Values estimated by a neural network for known or invented materials (not calculations):

formula, space group, method, effective mass of holes [m_0]
K2Au2PaTe4, C2/m, ML-r2SCAN+rVV10, 4.8
potassium hexachloromanganate(II), #229, ML-r2SCAN+U+rVV10, 7.4
PbCeAg2Br8, P2/m, ML-r2SCAN+rVV10, 1.71
NiTc₂As₆Br₃O₁₄F₃, #2, ML-r2SCAN+U+rVV10, 5.8
Al₃Si₄Sb₃, #1, ML-r2SCAN+rVV10, 0.37
LiScW2O8, C2/c, ML-r2SCAN, 3.7
GaIn₅Cs₁₂S₃Cl₁₄, #1, ML-r2SCAN+rVV10, 6.5
NbS2ICl, P-1, ML-r2SCAN+rVV10, 2.59
NCl4Li(NCl3)4PNCl2S3·NCl3, P-1, ML-r2SCAN+rVV10, 10.6
chromium molybdenum oxide CrMo₃O₁₂, #1, ML-r2SCAN, 5.4
IrS₂O₈, #12, ML-r2SCAN+rVV10, 6.8
Ag₂TiSe₂S₃, #148, ML-r2SCAN+rVV10, 0.68